A fitted model's guesses for materials that may not exist:

compound	symmetry	system	functional	remark	result
Cs2LiLu2B7O15	C2	(001) surface	ML-r²SCAN	-	ionization potential 4.71 eV
TaV₃W₄	Pmmm, #47	-	ML-r²SCAN	-	shear modulus 68 GPa
Ba₂O₃	P3̄1m, #162	-	ML-r²SCAN	-	formation energy -2.32 eV/atom
BaO₄PaRb	P1, #1	-	ML-r2SCAN+rVV10	-	estimated band gap 3.31 eV
Sr₃GeO(010) [Pnma]/zinc oxide (101̄0) [P6₃mc] stack	-	-	ML-r2SCAN+rVV10 with HSE06 band edges	-	valence offset (film less substrate) 2.92 eV
La₂Sn₅/AlGaN₂(0001̄) contact	-	-	ML-r2SCAN with HSE06 band edges	this method failed a lab check	electron barrier 2.36 eV
Mg₅S₄Te	I4/mmm, #139	S vacancy, in the growth that favours it most	ML-r2SCAN with HSE06 band edges	further charges may be stable	formation energy with Fermi level in mid gap 0.41 eV
Mg4IrIn3	P4/mmm	(112) surface	ML-BEEF-vdW, on RPBE's structures	-	adsorption energy of OOH by BEEF-vdW 2.34 eV
BL VO(OH)₂	-	-	ML-r2SCAN+rVV10	this method failed a lab check	work of separation 0.933 J/m²
melt-quenched amorphous Ga₀.₂₈As₀.₃₁Te₀.₀₈Se₀.₃₃	-	-	an ML model of a learned potential	-	density 4.69 g/cm³
VSn₂/F-terminated diamond(110) contact	-	-	ML-r2SCAN with HSE06 band edges	this method failed a lab check	electron barrier 0.79 eV
CsFeO₁₁P₃Sc	Pnma, #62	-	ML-r2SCAN+U	-	electron effective mass 30 m_e
melt-quenched amorphous silicon niobium titanium oxynitride (Nb/(Si+Nb+Ti) = 0.02, Ti/(Si+Nb+Ti) = 0.02, N/(N+O) = 0.06)	-	-	ML-r²SCAN	a learned potential made the glass	formation energy -2.78 eV/atom
ZnSe	F-43m	interstitial H	an ML model of the study of a defect (r2SCAN, against HSE06's band edges)	further charges may be stable	defect's formation energy in mid-gap, under the growth that favours it 2.09 eV
Fe3Ge on SiGe(110)	-	-	ML-r2SCAN with HSE06 band edges	this method failed a lab check	electron barrier 0.61 eV
Sr4ZrN4	P-1	-	ML-r²SCAN	-	mean lattice thermal conductivity with one isotope of each element at 300 K by the Boltzmann equation in r2SCAN 2.94 W/(m K)